Surrogate-model predictions

tetragonal Nb3Si2(100) on a tetragonal Nb5Si3(110) substrate; ML-predicted r2SCAN+rVV10; work of separation: 4.16 J/m²